Surrogate-model predictions

With surrogate HSE06, we obtain for a Bi$_\text{C}$-Sn$_\text{C}$ pair in diamond (C) a binding energy (positive if they attract) (Bi_C(+1) + Sn_C(0) → Bi_C–Sn_C(+1)) of -1.93 eV.
Calculations on B on Ga's site next to Zr on Ga's site in wurtzite GaN [P63mc] with estimated HSE06 yield a binding energy (positive if they attract) (B_Ga(0) + Zr_Ga(+1) → B_Ga–Zr_Ga(+1)) of 0.16 eV.
With surrogate HSE06, we obtain for P on Si's site next to interstitial K in alpha-quartz SiO2 [P3221] a binding energy (positive if they attract) (P_Si(-1) + K_i(+1) → P_Si–K_i(0)) of 2.17 eV.
With ML-estimated HSE06, we obtain for a N$_\text{O}$-P$_\text{O}$ pair in monoclinic HfO$_2$ a binding energy (positive if they attract) (N_O(+3) + P_O(+5) → N_O–P_O(+8)) of 0.51 eV.
With ML-estimated HSE06, we obtain for a Cl$_\text{O}$-F$_\text{O}$ pair in anatase TiO$_2$ [I4$_1$/amd] a binding energy (positive if they attract) (Cl_O(+1) + F_O(+1) → Cl_O–F_O(+2)) of -0.01 eV.
Calculations on Ga on Ge's site next to interstitial Na in diamond-cubic Ge [Fd-3m] with surrogate HSE06 yield a binding energy (positive if they attract) (Ga_Ge(-1) + Na_i(+1) → Ga_Ge–Na_i(0)) of 0.4 eV.
Calculations on a Si$_\text{O}$-Sn$_\text{Y}$ pair in cubic Y$_2$O$_3$ with ML-estimated HSE06 yield a binding energy (positive if they attract) (Si_O(0) + Sn_Y(+1) → Si_O–Sn_Y(+1)) of 1.81 eV.
With ML-HSE06, we obtain for an I$_\text{O}$-Li$_\text{Hf}$ pair in monoclinic ordered Hf$_{0.5}$Zr$_{0.5}$O$_2$ [Pc] (an ordered alloy) a binding energy (positive if they attract) (between neutral defects) of 6.9 eV.
Calculations on a K$_\text{B}$-Sn$_\text{B}$ pair in h-BN [P6$_3$/mmc] with estimated HSE06 yield a binding energy (positive if they attract) (K_B(-2) + Sn_B(+1) → K_B–Sn_B(-1)) of 2.44 eV.
With surrogate HSE06, we obtain for an As$_\text{N}$-S$_\text{N}$ pair in beta-Si$_3$N$_4$ a binding energy (positive if they attract) (As_N(0) + S_N(+1) → As_N–S_N(+1)) of 0.13 eV.
Calculations on a Cd$_\text{Zn}$-Li$_\text{i}$ pair in ZnO with ML-estimated HSE06 yield a binding energy (positive if they attract) (between neutral defects) of 0.11 eV.
Calculations on a V$_\text{As}$-K$_\text{i}$ pair in CuAu-I ordered In$_{0.5}$Ga$_{0.5}$As (an ordered alloy) with ML-estimated HSE06 yield a binding energy (positive if they attract) (v_As(+1) + K_i(+1) → v_As–K_i(+2)) of 0.06 eV.
With ML-HSE06, we obtain for a Cu$_\text{In}$-P$_\text{O}$ pair in bixbyite In$_2$O$_3$ [Ia$\bar{3}$] a binding energy (positive if they attract) (between neutral defects) of 3.8 eV.
Calculations on a Br$_\text{O}$-Li$_\text{Al}$ pair in alpha-Al$_2$O$_3$ [R$\bar{3}$c] with ML-estimated HSE06 yield a binding energy (positive if they attract) (Br_O(+1) + Li_Al(0) → Br_O–Li_Al(+1)) of 2.16 eV.
Calculations on La on Ga's site next to Sc on Ga's site in zinc-blende GaAs [F-43m] with ML-estimated HSE06 yield a binding energy (positive if they attract) (Fermi level at mid-gap) of 0.01 eV.
With surrogate HSE06, we obtain for a Cd$_\text{Sc}$-Nb$_\text{Sc}$ pair in cubic Sc$_2$O$_3$ [Ia$\bar{3}$] a binding energy (positive if they attract) (Cd_Sc(-1) + Nb_Sc(-1) → Cd_Sc–Nb_Sc(-2)) of -0.06 eV.
With ML-HSE06, we obtain for a Cd$_\text{Ge}$-V$_\text{Si}$ pair in zinc blende Si$_{0.5}$Ge$_{0.5}$ (an ordered alloy) a binding energy (positive if they attract) (between neutral defects) of 1.79 eV.
Calculations on As on W's site next to Sr on W's site in 2H-WSe2 [P63/mmc] with surrogate HSE06 yield a binding energy (positive if they attract) (between neutral defects) of 0.91 eV.
With surrogate HSE06, we obtain for an O$_\text{Ce}$-Sn$_\text{Ce}$ pair in ceria (CeO$_2$) [Fm$\bar{3}$m] a binding energy (positive if they attract) (between neutral defects) of 0.43 eV.
With ML-HSE06, we obtain for the complex formed by an interstitial O atom and an interstitial vanadium atom in Si a binding energy (positive if they attract) (between neutral defects) of 0.66 eV.
Calculations on a Li$_\text{Mo}$-Ti$_\text{Mo}$ pair in molybdenite (MoS$_2$) [P6$_3$/mmc] with ML-HSE06 yield a binding energy (positive if they attract) (Fermi level at the conduction band's bottom) of -1.42 eV.
Calculations on Mg on Zr's site next to P on O's site in monoclinic ZrO2 [P21/c] with ML-predicted HSE06 yield a binding energy (positive if they attract) (Mg_Zr(0) + P_O(+7) → Mg_Zr–P_O(+7)) of 2.51 eV.
Calculations on Ca on Si's site next to interstitial Cl in Si2N2O [Cmc21] with estimated HSE06 yield a binding energy (positive if they attract) (between neutral defects) of 2.86 eV.
Calculations on a F$_\text{S}$-Li$_\text{i}$ pair in 2H-WS$_2$ with surrogate HSE06 yield a binding energy (positive if they attract) (F_S(0) + Li_i(+1) → F_S–Li_i(+1)) of 0.07 eV.
With estimated HSE06, we obtain for an Al$_\text{Si}$-Sb$_\text{C}$ pair in 4H-SiC [P6$_3$mc] a binding energy (positive if they attract) (Fermi level at the conduction band's bottom) of 0.59 eV.
With ML-predicted HSE06, we obtain for a Ga$_\text{Sn}$-Ta$_\text{Sn}$ pair in romarchite (SnO) a binding energy (positive if they attract) (between neutral defects) of 0.69 eV.
Calculations on an As$_\text{Ga}$-F$_\text{i}$ pair in GaSb with ML-predicted HSE06 yield a binding energy (positive if they attract) (As_Ga(+1) + F_i(-1) → As_Ga–F_i(0)) of 0.35 eV.
Calculations on a Fe$_\text{Al}$-Mn$_\text{Al}$ pair in AlN with ML-HSE06 yield a binding energy (positive if they attract) (Fe_Al(0) + Mn_Al(-1) → Fe_Al–Mn_Al(-1)) of 0.29 eV.
With ML-estimated HSE06, we obtain for a C$_\text{F}$-Mg$_\text{Ca}$ pair in cubic CaF$_2$ [Fm$\bar{3}$m] a binding energy (positive if they attract) (C_F(+3) + Mg_Ca(0) → C_F–Mg_Ca(+3)) of 1.15 eV.
With ML-HSE06, we obtain for a C$_\text{O}$-Cl$_\text{O}$ pair in tetragonal HfSiO$_4$ [I4$_1$/amd] a binding energy (positive if they attract) (C_O(+3) + Cl_O(+1) → C_O–Cl_O(+4)) of -0.4 eV.
Calculations on a vacancy of P next to interstitial Li in zinc-blende InP [F-43m] with ML-HSE06 yield a binding energy (positive if they attract) (v_P(-1) + Li_i(+1) → v_P–Li_i(0)) of 0.66 eV.
With ML-estimated HSE06, we obtain for Y on In's site next to interstitial F in InGaZnO4 [P2/m] (an ordered alloy) a binding energy (positive if they attract) (Y_In(0) + F_i(+2) → Y_In–F_i(+2)) of 0.47 eV.